Learned estimates of DFT results for real and hypothetical materials.

We ran ML-r2SCAN+U on CaCoF6 (R-3) (remark: without LO-TO splitting) and found that its highest zone-center phonon is 631 cm⁻¹. When the (001) Ga₃NiO₃ surface (Pm, #6) is calculated with ML-r²SCAN, the work function is 4.83 eV. When the (111) surface of BaFeO3 (C2/m) (from the bulk band edges) is calculated with ML-HSE, the ionization energy is 6.02 eV. When Ca₄Mn₂Nb₂NiO₁₄ (P1̄, #2) is calculated with ML-r2SCAN+U, the bulk modulus is 178 GPa. When AsCaCuO₄ (Imma, #74) is calculated with ML-HSE, the predicted band gap is 2.52 eV. We ran ML-r²SCAN on the Zr₃Hf/a-ZrO₂ interface (remark: a learned potential made the glass; this method failed a lab check) and found that its effective work function is 3.71 eV. When BeH₄Mg (I4₁/amd, #141) is calculated with ML-r2SCAN+rVV10, the formation energy is -0.18 eV per atom. We ran ML-r²SCAN on non-crystalline HfBP (atomic ratio Hf:B:P = 5:18:77) (remark: a learned potential made the glass; the modulus is about 15% above a fully relaxed glass's) and found that its Young's modulus is 70 GPa.